{"formula": "In0.1875Ga0.8125As0.25Sb0.75/In0.3125Al0.6875As0.875Sb0.125 interface on a (001) In0.375Al0.625As substrate", "xc": "ML-HSE06+SOC", "remark": "this method failed a lab check", "CBM of In0.3125Al0.6875As0.875Sb0.125 relative to In0.1875Ga0.8125As0.25Sb0.75 [eV]": 0.17}